Task: estimate the ML-HSE06 with spin–orbit coupling result for the interface of GaAs1−xPx (x = 0.3125) with Zn0.5625Cd0.4375S0.8125Te0.1875 on Si0.03125Ge0.96875(110) (remark: this method failed a lab check).
Answer: electron barrier from the first layer into the second -0.31 eV

Task: estimate the ML-HSE06 with spin–orbit coupling result for the interface of AlxGa1−xP (x = 0.9375) with InxGa1−xP (x = 0.4375) on GaP(110) (remark: this method failed a lab check).
Answer: electron barrier from the first layer into the second 0.23 eV

Q: What does ML-HSE06 with spin–orbit coupling give for the interface of Al0.375Ga0.625As0.5625Sb0.4375 with CdS1−xTex (x = 0.1875) on InP(001) (remark: this method failed a lab check)?
A: The electron barrier from the first layer into the second is -0.78 eV.

Q: What does ML-HSE06 with spin–orbit coupling give for Al0.5625Ga0.4375As/In0.1875Ga0.8125As on InP(001) (remark: this method failed a lab check)?
A: The electron barrier from the first layer into the second is -0.65 eV.

Q: What does ML-HSE06 with spin–orbit coupling give for the interface of Al0.5625Ga0.4375As0.875P0.125 with MgS on GaAs(110) (remark: this method failed a lab check)?
A: The electron barrier from the first layer into the second is 0.11 eV.

Task: estimate the ML-HSE06 with spin–orbit coupling result for the interface of InxGa1−xAs (x = 0.125) with MgSe on GaAs(001) (remark: this method failed a lab check).
Answer: electron barrier from the first layer into the second 0.56 eV

Task: estimate the ML-HSE06 with spin–orbit coupling result for the interface of InxAl1−xP (x = 0.125) with GaP on GaAs0.6875P0.3125(110) (remark: this method failed a lab check).
Answer: electron barrier from the first layer into the second 0.33 eV

Task: estimate the ML-HSE06 with spin–orbit coupling result for In0.375Al0.625Sb/InSb on InSb(110) (remark: this method failed a lab check).
Answer: electron barrier from the first layer into the second -0.46 eV

Task: estimate the ML-HSE06 with spin–orbit coupling result for the interface of InxGa1−xSb (x = 0.3125) with In0.1875Al0.25Ga0.5625Sb on Al0.375Ga0.625Sb(001) (remark: this method failed a lab check).
Answer: electron barrier from the first layer into the second 0.30 eV

Q: What does ML-HSE06 with spin–orbit coupling give for the interface of Hg0.3125Zn0.6875S0.1875Se0.8125 with AlxGa1−xAs (x = 0.8125) on GaAs(001) (remark: this method failed a lab check)?
A: The electron barrier from the first layer into the second is 0.85 eV.

Q: What does ML-HSE06 with spin–orbit coupling give for the interface of InxGa1−xP (x = 0.4375) with In0.25Al0.3125Ga0.4375As0.0625P0.9375 on GaAs(001) (remark: this method failed a lab check)?
A: The electron barrier from the first layer into the second is -0.05 eV.

Task: estimate the ML-HSE06 with spin–orbit coupling result for the interface of Al0.375Ga0.625Sb0.8125P0.1875 with InP on GaAs(001) (remark: this method failed a lab check).
Answer: electron barrier from the first layer into the second -0.30 eV

Task: estimate the ML-HSE06 with spin–orbit coupling result for the interface of Zn0.1875Cd0.3125Mg0.5S with Si on GaAs(001) (remark: this method failed a lab check).
Answer: electron barrier from the first layer into the second -0.46 eV

Task: estimate the ML-HSE06 with spin–orbit coupling result for Zn0.8125Mg0.1875Se/In0.25Ga0.75As0.0625P0.9375 on GaAs0.875P0.125(110) (remark: this method failed a lab check).
Answer: electron barrier from the first layer into the second 0.11 eV

Task: estimate the ML-HSE06 with spin–orbit coupling result for the interface of CdxMg1−xSe (x = 0.8125) with Cd0.1875Mg0.8125Se0.75Te0.25 on In0.5Ga0.5As(001) (remark: this method failed a lab check).
Answer: electron barrier from the first layer into the second 0.85 eV

Task: estimate the ML-HSE06 with spin–orbit coupling result for ZnS0.0625Te0.9375/In0.4375Al0.5625As on GaSb(001) (remark: this method failed a lab check).
Answer: electron barrier from the first layer into the second -0.74 eV

Task: estimate the ML-HSE06 with spin–orbit coupling result for the interface of AlxGa1−xAs (x = 0.5625) with InxGa1−xP (x = 0.4375) on AlP(001) (remark: this method failed a lab check).
Answer: electron barrier from the first layer into the second 0.12 eV

Q: What does ML-HSE06 with spin–orbit coupling give for the interface of AlxGa1−xAs (x = 0.25) with InxAl1−xP (x = 0.25) on GaAs(001) (remark: this method failed a lab check)?
A: The electron barrier from the first layer into the second is -0.27 eV.

Task: estimate the ML-HSE06 with spin–orbit coupling result for the interface of InxAl1−xN (x = 0.1875) with AlxGa1−xN (x = 0.6875) on Al0.8125Ga0.1875N(10−10) (remark: this method failed a lab check).
Answer: electron barrier from the first layer into the second 0.60 eV

Task: estimate the ML-HSE06 with spin–orbit coupling result for Si0.875Sn0.125/Zn0.5Cd0.5S0.25Se0.75 on GaAs(110) (remark: this method failed a lab check).
Answer: electron barrier from the first layer into the second -0.06 eV

Task: estimate the ML-HSE06 with spin–orbit coupling result for the interface of Hg0.4375Zn0.5625S0.5Se0.5 with ZnxCd1−xSe (x = 0.8125) on Zn0.0625Cd0.9375S(001) (remark: this method failed a lab check).
Answer: electron barrier from the first layer into the second 0.72 eV

Q: What does ML-HSE06 with spin–orbit coupling give for the interface of InxGa1−xAs (x = 0.875) with GaAs1−xSbx (x = 0.8125) on In0.375Ga0.625As(001) (remark: this method failed a lab check)?
A: The electron barrier from the first layer into the second is 0.88 eV.

Q: What does ML-HSE06 with spin–orbit coupling give for Ge0.96875Sn0.03125/ZnS0.5625Se0.4375 on Si(110) (remark: this method failed a lab check)?
A: The electron barrier from the first layer into the second is 0.29 eV.

Q: What does ML-HSE06 with spin–orbit coupling give for the interface of InAs with In0.0625Al0.6875Ga0.25Sb on InAs(001) (remark: this method failed a lab check)?
A: The electron barrier from the first layer into the second is 1.37 eV.

Task: estimate the ML-HSE06 with spin–orbit coupling result for the interface of Ge with ZnS0.6875Se0.0625Te0.25 on GaAs(001) (remark: this method failed a lab check).
Answer: electron barrier from the first layer into the second 0.15 eV

Task: estimate the ML-HSE06 with spin–orbit coupling result for the interface of GaAs with In0.25Al0.75As0.75Sb0.25 on GaAs(001) (remark: this method failed a lab check).
Answer: electron barrier from the first layer into the second 0.10 eV

Q: What does ML-HSE06 with spin–orbit coupling give for the interface of AlxGa1−xN (x = 0.1875) with In0.25Al0.3125Ga0.4375N on GaN(10−10) (remark: this method failed a lab check)?
A: The electron barrier from the first layer into the second is -0.47 eV.

Q: What does ML-HSE06 with spin–orbit coupling give for the interface of Hg0.25Zn0.75S0.5Te0.5 with AlAs1−xPx (x = 0.6875) on GaAs(001) (remark: this method failed a lab check)?
A: The electron barrier from the first layer into the second is -0.01 eV.

Task: estimate the ML-HSE06 with spin–orbit coupling result for the interface of AlAs1−xPx (x = 0.6875) with In0.625Al0.3125Ga0.0625P on GaP0.5Sb0.5(001) (remark: this method failed a lab check).
Answer: electron barrier from the first layer into the second 0.44 eV

Q: What does ML-HSE06 with spin–orbit coupling give for Zn0.25Cd0.75Se/In0.4375Al0.5625As0.375P0.625 on InP(001) (remark: this method failed a lab check)?
A: The electron barrier from the first layer into the second is 0.70 eV.

Task: estimate the ML-HSE06 with spin–orbit coupling result for the interface of ZnxCd1−xSe (x = 0.625) with MgSe on InP(001) (remark: this method failed a lab check).
Answer: electron barrier from the first layer into the second 0.85 eV

Task: estimate the ML-HSE06 with spin–orbit coupling result for the interface of Al0.8125Ga0.1875As0.125P0.875 with Al0.3125Ga0.6875As0.625P0.375 on GaAs(001) (remark: this method failed a lab check).
Answer: electron barrier from the first layer into the second 0.47 eV